Values estimated by a neural network for real and hypothetical materials (not calculations).

Within ML-RPBE, PtSbTe (100) (space group P213) is found to have a work function of 4.47 eV.

Within ML-r2SCAN with HSE06 band edges, the Sr vacancy in AsO6Sr2Y (space group P21/c) (growth conditions giving the lowest defect formation energy) (remark: further charges may be stable) is found to have a formation energy with Fermi level in mid gap of 0.06 eV.

B2Ba2MgS6 (space group C2/m) (temperature: 300) was studied in ML-r2SCAN+rVV10, where its mean lattice thermal conductivity with one isotope of each element at 300 K by the Boltzmann equation in r2SCAN equals 1.57 W/(m K).

Within ML-r2SCAN, Se4TeY5 (space group C2/m) is found to have a predicted band gap of 0.00 eV.

Within ML-r2SCAN+rVV10, a CaCd2As2(10-11) [P-3m1]/HfSi(110) [Pnma] stack (remark: this method failed a lab check) is found to have a work of separation of 1.34 J/m².

Within ML-HSE06, Nb substituting for Hf in hafnium disulfide (space group P63/mmc) (remark: further charges may be stable) is found to have a transition level above valence band (+1/0) of 0.97 eV.

Ga5P3Se2S (space group Pmm2) was studied in ML-r2SCAN, where its mean electron effective mass equals 0.246 electron masses.

Within an ML model of the study of a defect (r2SCAN+rVV10, against HSE06's band edges), As substituting for Se in Cd2Se3TeZn2 (space group C2) (remark: further charges may be stable) is found to have a defect's formation energy in mid-gap, under the growth that favours it of 0.64 eV.

Within ML-r2SCAN+U and HSE06, Mn3B7O13I (space group F-43c) is found to have an electronic permittivity of 3.31.

monolayer ZrS2 on Ir(110) was studied in ML-r2SCAN+rVV10, where its unrelaxed work of separation equals 2.36 J/m².

Within ML-r2SCAN+rVV10, HgS2Te (111) (space group C2/m) is found to have a surface energy of 0.30 J/m².

Within ML-r2SCAN, Zr in contact with BP(110) is found to have an interface energy of -1.17 J/m².

Within ML-HSE06, N substituting for O in H2O10SSb4 (space group Pca21) (remark: further charges may be stable) is found to have a transition level above valence band (0/-1) of 0.88 eV.

Al2CoRu (103) (space group P4/mmm) was studied in ML-r2SCAN, where its work function equals 4.53 eV.

Ba0.5Pb0.5Hf0.5Ti0.5O3/LaScO3 on GdScO3(001) was studied in an ML model of a dielectric-dependent hybrid + spin-orbit coupling (remark: this method failed a lab check), where its electron barrier from the first layer into the second equals 2.09 eV.

Within ML-r2SCAN, a dilute Ir solute in titanium (space group P63/mmc) is found to have a heat of solution from its element of -1.36 eV.

Sr4Bi3 (space group I-43d) was studied in ML-r2SCAN+rVV10, where its predicted band gap equals 0.00 eV.

Ba3Ga2 (space group R-3) was studied in ML-r2SCAN, where its plasma frequency equals 1.44 eV.

Within ML-r2SCAN, amorphous Ta49N34Al17 oxide (remark: a learned potential made the glass) is found to have a static dielectric constant of 13.6.

Within ML-r2SCAN+rVV10, GeMgPt2 (space group Cmcm) is found to have a predicted band gap of 0.00 eV.

LaP2PdRh (space group P4/nmm) was studied in ML-r2SCAN, where its plasma frequency equals 3.56 eV.

Within ML-PBEsol, Hf4Na2O9 (space group C2/m) is found to have a predicted band gap of 4.17 eV.

the NbC(100)–single-layer GaSe interface was studied in ML-r2SCAN+rVV10 with HSE06 band edges (remark: this method failed a lab check), where its electron barrier equals 0.38 eV.

O4SrTi2 (space group C2/m) was studied in ML-r2SCAN, quasi-harmonic to first order, where its mean linear thermal expansion at 300 K by r2SCAN equals 8.6 10⁻⁶/K.